formula  space group  theory  remark  result
lead titanate/barium titanate heterojunction grown on BaZr$_{0.5}$Ti$_{0.5}$O$_3$(001)  -  an ML model of a dielectric-dependent hybrid + spin-orbit coupling  this method failed a lab check  CBO (BaTiO$_3$ − PbTiO$_3$) 0.00 eV
HfPd$_3$ on top of silicon (110), with In segregated at the interface  -  ML-r²SCAN with HSE06 band edges  this method failed a lab check  n-type SBH 0.58 eV
Li2Mg2Al2NiPd  F-43m  ML-DFT (r2SCAN)  -  B$_0$ 83 GPa
HfBaF$_6$  Cmme  ML-r²SCAN+rVV10  -  B$_0$ 74 GPa